Crystal, Symmetry, System, Functional, Remark, Result
interface between BaRh and amorphous ZrO2, -, -, ML-r2SCAN meta-GGA, a learned potential made the glass, unrelaxed work of separation 2.28 J m⁻²
amorphous (SiO2)0.765(Al2O3)0.185(P2O5)0.049, -, -, ML-r2SCAN with HSE06's shift, a learned potential made the glass; this method failed a lab check, predicted E_Tauc 6.83 eV
"interface of GaSb with ZnSSe (Se fraction 0.75), strained to AlAs0.125Sb0.875 (001)", -, -, ML-HSE06 with spin–orbit coupling, this method failed a lab check, valence band offset (GaSb relative to ZnS0.25Se0.75) 1.22 eV
OSc3Si, #63, (130) face, ML-r2SCAN meta-GGA, -, workfunction 3.43 eV
"interface between AlPb and amorphous HfO2, with 2 O/nm² at the interface", -, -, ML-r2SCAN meta-GGA, a learned potential made the glass; this method failed a lab check, effective work function (EWF) 3.71 eV
amorphous (HfO2)0.969(La2O3)0.031, -, -, ML-r2SCAN+rVV10, a learned potential made the glass, modulus of elasticity in tension 145 GPa
P-6m2 LiPd(10-10) on R3m GeTe(11-20), -, -, ML-r2SCAN+rVV10, this method failed a lab check, work of interfacial separation 1.96 J m⁻²
TiO2-terminated SrTiO3(001) covered by Hf(0001), -, -, ML-r2SCAN+rVV10, this method failed a lab check, work of separation (WoS) 2.95 J m⁻²
amorphous Sb29P15Se56 (at.%), -, -, ML-r2SCAN+rVV10, a learned potential made the glass, energy of formation from the elements -0.12 eV/atom
Mo4O15Y2, #14, Co on the Mo site (CoMo), ML-r2SCAN with HSE06 band edges, further charges may be stable, (0/-) CTL above the VBM 2.12 eV
Ag2O7Zr2, #166, "(01-18) face, from the bulk band edges", ML-HSE06 hybrid DFT, -, ionization energy 7.27 eV
Ho2Re17Sn3, #31, -, ML-r2SCAN meta-GGA, -, bulk modulus B 251 GPa
crystalline W3CrN4 on amorphous SiO2, -, -, ML-r2SCAN meta-GGA, a learned potential made the glass, unrelaxed work of separation 0.71 J m⁻²
OSZn2, #122, Bi on the Zn site (BiZn), ML-r2SCAN with HSE06 band edges, further charges may be stable, (0/-) CTL above the VBM 2.52 eV
Bi2La6SbSe3, #12, -, ML-r2SCAN+rVV10, -, shear elastic modulus 34.7 GPa
monolayer arsenene on W(111), -, -, ML-r2SCAN+rVV10 with HSE06 band edges, this method failed a lab check, E_c − E_F at the interface 1.19 eV